Properties predicted by machine learning for real and hypothetical materials (not calculations).

Crystal; Symmetry; Case; Theory; Remark; (+/0) thermodynamic transition level above the valence band edge [eV]
CsInTe2; I-4m2; F on Te's site; ML-HSE06; further charges may be stable; 1.25
triclinic InGa3O6; P-1; Si_Ga; ML-r²SCAN with HSE06 band edges; further charges may be stable; 3.71
Mg3SiO; Pnma; O vacancy; ML-DD-RSH-CAM; further charges may be stable; 0.18
monoclinic BaSnV2O8; C2/m; Cr_Sn; ML-r²SCAN with HSE06 band edges; further charges may be stable; 1.44
orthorhombic Nb2Pd3O8; Pbam; V_O; ML-DD-RSH-CAM; further charges may be stable; 1.17
orthorhombic MgSeO3; Pnma; Ru_Mg; ML-r²SCAN with HSE06 band edges; further charges may be stable; 2.06
monoclinic As2Se3; P2_1/c; Ti_As; ML-r²SCAN+rVV10 with HSE06 band edges; further charges may be stable; 0.85
orthorhombic SnSO4; Pnma; F_O; ML-DD-RSH-CAM; further charges may be stable; 3.36
tetragonal Cu2CoTiS4; I-42m; Cu_Co; ML-HSE06; further charges may be stable; 0.03
orthorhombic BaYLiSe3; Cmcm; Y_Ba; ML-HSE06; further charges may be stable; 2.35
monoclinic SmHfZr4GeNbO16; C2/c; O_i; ML-r²SCAN with HSE06 band edges; "further charges may be stable; 4f levels left out"; 1.22
trigonal Ra2TeSe; P3m1; Se_Ra; ML-HSE06; further charges may be stable; 0.54
CdSc2S4 thiospinel; -; Cd_Sc; ML-r²SCAN with HSE06 band edges; further charges may be stable; 0.16
monoclinic Ag2TeS3; Cc; S_i; ML-HSE06; further charges may be stable; 0.53
monoclinic AgZnGaTe3; Cm; Al_Zn; ML-r²SCAN+rVV10 with HSE06 band edges; further charges may be stable; 0.95
orthorhombic HfO2; Pca2_1; Nb_Hf; ML-PBE0; further charges may be stable; 3.83
tetragonal Ag2BeSnSe4; I-4; Sb_Sn; ML-DD-RSH-CAM; further charges may be stable; 1.17
Cs2Rb3Cl5; C2/m; Sr on Rb's site; ML-DD-RSH-CAM; further charges may be stable; 7.68
cubic Rb2PtH6; Fm-3m; H_i; ML-r²SCAN with HSE06 band edges; further charges may be stable; 3.21
tetragonal BiOF; P4/nmm; O_i; ML-r²SCAN+rVV10 with HSE06 band edges; further charges may be stable; 0.76
tetragonal InGaAs2; P-4m2; Si_Ga; ML-r²SCAN+rVV10 with HSE06 band edges; further charges may be stable; 0.71
Ga4GeO8; C2/m; Cr on Ga's site; ML-r²SCAN with HSE06 band edges; further charges may be stable; 1.68
InBO₃; R3̄c; Zn incorporated on the B sublattice; ML-DD-RSH-CAM; further charges may be stable; 1.59
monoclinic HfSe3; P2_1/m; N_Se; ML-HSE06; further charges may be stable; 0.01
monoclinic Sr2In2O5; C2/m; P_O; ML-HSE06; further charges may be stable; 1.87
rhombohedral TlAsS3; R-3c; O_S; ML-HSE06; further charges may be stable; 0.19
hexagonal MoS2; P6_3/mmc; Re_Mo; ML-r²SCAN+rVV10 with HSE06 band edges; further charges may be stable; 1.06
tetragonal Mg3ZnO4; P4/mmm; Si_O; ML-HSE06; further charges may be stable; 2.24
Er2MgSe4; Fd-3m; Fe on Er's site; ML-r²SCAN+rVV10 with HSE06 band edges; "further charges may be stable; 4f levels left out"; 0.22
triclinic Tl2SiS3; P-1; Pb_Tl; ML-r²SCAN+rVV10 with HSE06 band edges; further charges may be stable; 2.33
triclinic AcPO3S; P-1; F_S; ML-HSE06; further charges may be stable; 3.06
tetragonal TiNF; P4/nmm; V_F; ML-DD-RSH-CAM; further charges may be stable; 2.27